Estimates, from a fitted model

Columns: ML-estimated stiffness coefficient C44 [GPa]; ML-estimated Debye temperature θ_D [K]
Ir0.13Pd0.87 (Fm-3m): 90 286
KRbBr2: 4.4 149
zinc metagermanate: 33 491
LaNi2B2Si: 70 466
GaSF: 24 323
Pd0.52Au0.48: 70 216
lithium chlorate: 13 352
Zn0.4Fe1.6O3: 68 546